Estimates, from a fitted model

For each compound: ML-estimated elastic constant C44 [GPa]; ML-estimated Debye θ [K]; ML-estimated highest phonon frequency [cm⁻¹]; ML-estimated formation enthalpy [eV/atom]
Ca₃Pr₂Si₃O₁₂: 58 530 941 -3.54
KRhCl₄: 10 188 358 -1.31
Rb₂SrO₂: 15 242 298 -1.94
CoB2O4 (Fd-3m): 120 824 1168 -2.35
NaNbS₃: 17 261 419 -1.14
HfAl₁.₅₆Zn₁.₄₄: 80 395 324 -0.45
CsBaF₃: 14 220 265 -3.64
HoI4Au: 8 109 181 -1.04